{"formula": "Sr₄As₂O", "sg": "I4mm, No. 107", "xc": "ML-r2SCAN+rVV10", "predicted volume deformation potential of the minimum direct band gap [eV]": 1.13}
{"formula": "GaBN₂", "sg": "R-3m, No. 166", "case": "(10-14) surface plane", "xc": "ML-r2SCAN meta-GGA", "scalar surface stress ½ Tr f (positive if tensile) [N/m]": 1.26}
{"formula": "Mg7BaIr2O12", "sg": "R32", "xc": "ML-r2SCAN meta-GGA", "pressure coefficient of the band gap dE_g/dP [meV/GPa]": -7}
{"formula": "Ta₃Ti₆CrFe₃Ru₃", "sg": "Cm, No. 8", "xc": "ML-r2SCAN meta-GGA", "T_vis of a 10 nm film [%]": 14.0}